Machine-learning estimates, not calculations

Within ML-estimated r2SCAN+rVV10, HoS(100) [Fm3̄m] covered by LaRh(001) [Cmcm] is found to have an ideal work of separation (W_sep) of 1.49 J/m².

Within ML-estimated r2SCAN+rVV10, R-3m AgScO2(01-12) on F-43m SiGe(110) is found to have an ideal work of separation (W_sep) of 1.46 J/m².